According to ML-r2SCAN meta-GGA, Mg3 O7 Sn2 in No. 36 has a bandgap (r2SCAN, SOC not included) of 3.3 eV.